Output of a DFT surrogate for materials that may not exist (not simulated directly)

Ta4BAu3O16 in P-1 by ML-DFT-r2SCAN => c_V(298 K) 0.273 J/(g K)
β-Ga2O3 (100) contacted by HfNi2Si2 by ML-r2SCAN with HSE06 band edges (remark: this method failed a lab check) => E_F − E_v at the interface 4.09 eV
Ag2 Ca4 O13 Si4 in C2/m, #12 by ML-DFT-r2SCAN => high-frequency edge of the phonon DOS 1098 1/cm
Eu1 Sb4 Zr3 in Fmmm, #69 by ML-DFT-r2SCAN => electronic density of states at the Fermi level N(E_F) 0.465 per eV per atom